# Machine-learning estimates for materials that may not exist

LaMoN3 in R3c, #161 by ML-DFT (r2SCAN) => Debye temperature of the mean phonon frequency 673 K
Ni2CdO2Br2 in C2, #5 by ML-r2SCAN+rVV10 => Debye temperature of the mean phonon frequency 443 K
Sc5Pd4Au in P4/mmm, #123 by ML-DFT (r2SCAN) => Debye temperature of the mean phonon frequency 256 K
ZnTlGaSe4 in I-4 by ML-r2SCAN+rVV10 => Debye temperature of the mean phonon frequency 270 K
MnCr2O4 (manganese(II) chromite) in C2/m, #12 by ML-DFT (r2SCAN) => Debye temperature of the mean phonon frequency 748 K
Y6AlCuPS12 in P-4m2, #115 by ML-DFT (r2SCAN) => Debye temperature of the mean phonon frequency 403 K
CdAlBr4 in P-1 by ML-r2SCAN+rVV10 => Debye temperature of the mean phonon frequency 265 K
Ba2LaC10O3 in Pmmn by ML-DFT (r2SCAN) => Debye temperature of the mean phonon frequency 1145 K